Neural-network predictions for possibly hypothetical materials (not simulated directly):

At the ML-DFT-r2SCAN level, amorphous Ni65B35 alloy (remark: a learned potential made the glass) shows a volumetric mass density of 7.87 g/cm3.

At the ML-r2SCAN+rVV10 level, a-CaO-B2O3-SiO2 (molar ratio 50:19:31) (remark: a learned potential made the glass) shows a volumetric mass density of 2.67 g/cm3.

According to ML-r2SCAN+rVV10, a-Ba0.6Sr0.4O0.51N0.33 (remark: a learned potential made the glass) has a volumetric mass density of 4.86 g/cm3.

At the ML-r2SCAN+rVV10 level, a-Si0.9Mg0.1O1.53N0.25 (remark: a learned potential made the glass) shows a volumetric mass density of 2.44 g/cm3.

According to ML-r2SCAN+rVV10, a-S68Zr32 (remark: a learned potential made the glass) has a volumetric mass density of 4.06 g/cm3.

At the ML-r2SCAN+rVV10 level, a-Ta2O5-Al2O3-ZrO2 (molar ratio 72.9:14:13.1) (remark: a learned potential made the glass) shows a volumetric mass density of 6.94 g/cm3.

According to ML-r2SCAN+rVV10, a-WO3-BaO-Bi2O3 (molar ratio 63.9:33:3.1) (remark: a learned potential made the glass) has a volumetric mass density of 6.02 g/cm3.

According to ML-r2SCAN+rVV10, a-Ta2O5-B2O3-Lu2O3-SrO (molar ratio 53.6:13.4:11.6:21.4) (remark: a learned potential made the glass) has a volumetric mass density of 6.97 g/cm3.

According to ML-DFT-r2SCAN, a-Mo54P42N4 (remark: a learned potential made the glass) has a volumetric mass density of 7.40 g/cm3.

At the ML-r2SCAN+rVV10 level, amorphous Ni74La18Si8 oxide (remark: a learned potential made the glass) shows a volumetric mass density of 5.64 g/cm3.

According to ML-r2SCAN+rVV10, amorphous Zn58Ta24In18 oxide (remark: a learned potential made the glass) has a volumetric mass density of 6.78 g/cm3.

According to ML-r2SCAN+rVV10, amorphous Si49Al43Sc8 oxynitride with 5% N (remark: a learned potential made the glass) has a volumetric mass density of 2.74 g/cm3.

According to ML-DFT-r2SCAN, amorphous Ni82W13B5 alloy (remark: a learned potential made the glass) has a volumetric mass density of 10.96 g/cm3.

According to ML-r2SCAN+rVV10, amorphous Sn34In33W17Mg16 oxide (remark: a learned potential made the glass) has a volumetric mass density of 6.44 g/cm3.

At the ML-r2SCAN+rVV10 level, amorphous Zn32Al28In22Sn18 oxide (remark: a learned potential made the glass) shows a volumetric mass density of 5.51 g/cm3.

According to ML-r2SCAN+rVV10, amorphous Hf50Mo31W19 oxide (remark: a learned potential made the glass) has a volumetric mass density of 6.70 g/cm3.

At the ML-DFT-r2SCAN level, amorphous Fe44B31Co25 alloy (remark: a learned potential made the glass) shows a volumetric mass density of 7.45 g/cm3.

At the ML-r2SCAN+rVV10 level, amorphous Ta63La20Hf17 oxide (remark: a learned potential made the glass) shows a volumetric mass density of 7.77 g/cm3.

According to ML-r2SCAN+rVV10, amorphous Hf59Si33B8 oxynitride with 33% N (remark: a learned potential made the glass) has a volumetric mass density of 7.07 g/cm3.

According to ML-r2SCAN+rVV10, amorphous Si54Al37La9 oxynitride with 22% N (remark: a learned potential made the glass) has a volumetric mass density of 3.20 g/cm3.

At the ML-r2SCAN+rVV10 level, amorphous Sb56Ge21S23 (remark: a learned potential made the glass) shows a volumetric mass density of 5.24 g/cm3.

At the ML-r2SCAN+rVV10 level, a-Ti0.57Sr0.23Ba0.11La0.09ON0.41 (remark: a learned potential made the glass) shows a volumetric mass density of 4.52 g/cm3.

According to ML-r2SCAN+rVV10, amorphous Bi66Te34 oxide (remark: a learned potential made the glass) has a volumetric mass density of 7.52 g/cm3.

At the ML-r2SCAN+rVV10 level, a-As41S39Sb12Ge8 (remark: a learned potential made the glass) shows a volumetric mass density of 3.93 g/cm3.

According to ML-r2SCAN+rVV10, amorphous Ta58Sr26Ti16 oxide (remark: a learned potential made the glass) has a volumetric mass density of 6.51 g/cm3.

According to ML-r2SCAN+rVV10, amorphous Hf37Co33Al30 oxide (remark: a learned potential made the glass) has a volumetric mass density of 6.79 g/cm3.

According to ML-r2SCAN+rVV10, a-HfO2-MgO (molar ratio 71:29) (remark: a learned potential made the glass) has a volumetric mass density of 8.21 g/cm3.

According to ML-r2SCAN+rVV10, amorphous As62Zr38 oxide (remark: a learned potential made the glass) has a volumetric mass density of 4.45 g/cm3.

At the ML-r2SCAN+rVV10 level, a-Al2O3-ZrO2 (molar ratio 61.3:38.7) (remark: a learned potential made the glass) shows a volumetric mass density of 3.86 g/cm3.

According to ML-r2SCAN+rVV10, a-Ta2O5-HfO2-La2O3 (molar ratio 59:36.1:4.9) (remark: a learned potential made the glass) has a volumetric mass density of 7.88 g/cm3.

At the ML-r2SCAN+rVV10 level, a-Se62S29Ge9 (remark: a learned potential made the glass) shows a volumetric mass density of 3.58 g/cm3.

According to ML-r2SCAN+rVV10, amorphous Al87Ti13 oxide (remark: a learned potential made the glass) has a volumetric mass density of 3.30 g/cm3.